Surrogate-model predictions

Formula	Theory	Remark	Work of separation [J/m²]
cubic carbon(110)/cubic germanium telluride (111) junction	ML-estimated r2SCAN+rVV10	-	1.84
cubic TbHg(111)/rhombohedral lanthanum aluminate (0001) junction	ML-estimated r2SCAN+rVV10	this method failed a lab check: work of separation	1.6
platinum(111)–tantalum nitride (001) (rock salt type) interface	ML-estimated r2SCAN+rVV10	this method has passed no lab check, and failed one on pairs that react	4.34
Fm-3m Co2FeAl(111) on P-3m1 ZrTe2(0001)	ML-estimated r2SCAN+rVV10	-	2.13
PbFCl-type lanthanum fluorosulfide (001)/tetragonal lanthanum copper oxysulfide (102) junction	ML-estimated r2SCAN+rVV10	-	1.01
c-BN(100)/rhombohedral germanium telluride (11-20) junction	ML-estimated r2SCAN+rVV10	-	0.98
P63/mmc Be(0001) on Pm-3m BaMoO3(100)	ML-estimated r2SCAN+rVV10	-	1.78
P-31c Ti6O(0001) on P63/mmc Ta3AlC2(0001)	ML-estimated r2SCAN+rVV10	-	5.22
monoclinic strontium metaniobate (010)/cubic cadmium telluride (110) junction	ML-estimated r2SCAN+rVV10	-	0.37
body-centered tetragonal indium(001)/rhombohedral KTbS₂(10-14) junction	ML-estimated r2SCAN+rVV10	this method failed a lab check: work of separation	0.52
Fm-3m Cu(111) on Immm Sr2PdO3(001)	ML-estimated r2SCAN+rVV10	this method failed a lab check: work of separation	0.84
hexagonal tantalum disulfide (0001)/chalcopyrite silver aluminum telluride (110) junction	ML-estimated r2SCAN+rVV10	this method failed a lab check: work of separation	0.24
tetragonal MnGa(001)/cubic rubidium hexachlorostannate (100) junction	ML-estimated r2SCAN+rVV10	this method failed a lab check: work of separation	0.57
cubic thorium mononitride (100)/B2 ErMg(110) junction	ML-estimated r2SCAN+rVV10	-	2.01
β-W(100)/tetragonal molybdenum dioxide (001) junction	ML-estimated r2SCAN+rVV10	-	4.58
cubic HfPdSn(100)/cubic KHgF₃(100) junction	ML-estimated r2SCAN+rVV10	-	3.54